Surrogate-model predictions

Compound; Space group; System; Theory; Result
monoclinic HfO2; P21/c; interstitial Li next to the Y-on-Hf substitution; surrogate HSE06; binding energy (positive if they attract) (Y_Hf(0) + Li_i(+1) → Y_Hf–Li_i(+1)) 0.13 eV
bixbyite In2O3; Ia-3; complex of a potassium atom occupying an indium site and phosphorus replacing an indium atom; ML-predicted HSE06; binding energy (positive if they attract) (K_In(-1) + P_In(+2) → K_In–P_In(+1)) 1.74 eV